Surrogate-model predictions

compound	space group	system	theory	remark	result
Hf0.5Zr0.5O2 in hafnia's polar orthorhombic form, with Hf and Zr in alternate (001) planes	-	C on the O site next to a Sb atom occupying a Hf site	surrogate HSE06	shallow levels aren't counted	+5/+3 thermodynamic level (from VBM) 2.52 eV
monoclinic ZrO2	P21/c	C-on-Zr substitution as a nearest neighbour of an extra Co atom between lattice sites	surrogate HSE06	shallow levels aren't counted	position of the -4/-5 level above the VBM 5.09 eV
monoclinic HfO2	P21/c	K_i interstitial beside substitutional Sn on the Hf sublattice	estimated HSE06	shallow levels aren't counted	ε(+1/-1) above the valence band maximum 4.25 eV